Machine-learning estimates, not calculations

compound & method & remark & result \\
\hline
film of Rh(110) on Ir(111) & ML-r2SCAN+rVV10 & - & ideal work of separation (W_sep) 4.7 J m-2 \\
film of ErMg(111) on LaMg2(100) & ML-r2SCAN+rVV10 & - & ideal work of separation (W_sep) 2 J m-2 \\
Im-3m Na(110) on Pnma CaH2(100) & ML-r2SCAN+rVV10 & this method failed a lab check: work of separation & ideal work of separation (W_sep) 0.5 J m-2 \\
Fm-3m Co(100) on Fmmm Cs2P3(100) & ML-r2SCAN+rVV10 & this method failed a lab check: work of separation & ideal work of separation (W_sep) 1.2 J m-2 \\
film of LaCd(110) on MgTiO3(01-12) & ML-r2SCAN+rVV10 & this method failed a lab check: work of separation & ideal work of separation (W_sep) 1.4 J m-2 \\
film of Ti2N(110) on CoB(210) & ML-r2SCAN+rVV10 & - & ideal work of separation (W_sep) 4.5 J m-2 \\
film of CuSe2(001) on BiCuS2(001) & ML-r2SCAN+rVV10 & this method failed a lab check: work of separation & ideal work of separation (W_sep) 0.6 J m-2 \\
film of AgAlS2(101) on ZnAl2O4(100) & ML-r2SCAN+rVV10 & - & ideal work of separation (W_sep) 2.1 J m-2 \\
Mo-terminated Mo3Si(001) covered by Al(001) & ML-r2SCAN+rVV10 & this method has passed no lab check, and failed one on pairs that react & separation work 3.8 J m-2 \\
film of FeCo(110) on Zr(0001) & ML-r2SCAN+rVV10 & - & ideal work of separation (W_sep) 4.5 J m-2 \\
film of Nb3Sn(100) on InAs(100) & ML-r2SCAN+rVV10 & this method failed a lab check: work of separation & ideal work of separation (W_sep) 2.5 J m-2 \\
film of YAg(110) on BaCO3(101) & ML-r2SCAN+rVV10 & this method failed a lab check: work of separation & ideal work of separation (W_sep) 1 J m-2 \\
film of Hf(0001) on YSi(001) & ML-r2SCAN+rVV10 & - & ideal work of separation (W_sep) 2.8 J m-2 \\
film of CsBr(110) on RbN3(001) & ML-r2SCAN+rVV10 & - & ideal work of separation (W_sep) 0.3 J m-2 \\
film of Mo2N(101) on hexagonal NbN(10-10) & ML-r2SCAN+rVV10 & - & ideal work of separation (W_sep) 3.4 J m-2 \\
film of HfTe5(010) on K2PdCl6(111) & ML-r2SCAN+rVV10 & this method failed a lab check: work of separation & ideal work of separation (W_sep) 0.2 J m-2 \\